Learned estimates of DFT results for known or invented materials (not first-principles results):

1. Cr(110)–4H-type SiC(11−20) interface: ML-r2SCAN+rVV10 with HSE06 band edges ΦBn 1.35 eV
2. SrCaMgCl₆ (space group P-31c, #163): ML-r2SCAN+rVV10 formation energy -2.63 eV/atom
3. amorphous Co33W54B13: ML-r²SCAN (remark: a learned potential made the glass) formation energy 0.22 eV/atom
4. ordered Al₀.₅In₁.₅S₃ (space group P2₁/m, #11): ML-HSE06 estimated band-gap energy 2.20 eV